Rough figures, taken from calculations and perturbed at random

| Formula | Space group | System | Method | Binding energy E_b for Mg_Hf (q = -2) + V_O (q = +2) → (Mg_Hf–V_O) (q = 0) (energy cost of separating the pair) [eV] |
|---|---|---|---|---|
| o-hafnium(IV) oxide | Pca2_1 | vacancy-magnesium pair (VO–MgHf) | approximate HSE06 | 1.57 |